# A fitted model's guesses for known or invented materials (not first-principles results)

Ga2Mg5Ca (space group Immm) by ML-r2SCAN → states at Fermi level with spin-orbit coupling 0.361 per eV per atom
SnZn2Zr2 (space group Cmmm) by ML-r2SCAN → states at Fermi level with spin-orbit coupling 0.463 per eV per atom
Rh2Ta (space group I41/amd) by ML-r2SCAN → states at Fermi level with spin-orbit coupling 0.454 per eV per atom
RhPd12Y3 (space group P4/mmm) by ML-r2SCAN → states at Fermi level with spin-orbit coupling 0.627 per eV per atom